Surrogate-model predictions for known or invented materials (not first-principles results):

Within ML-r2SCAN, the (100) surface of CuBa2OsO6 (space group Fm-3m, #225) is found to have a vacuum work function of 2.7 eV.
The (211) surface of VMoIr2 (space group Fm-3m, #225) was studied in ML-r2SCAN, where its vacuum work function equals 4.5 eV.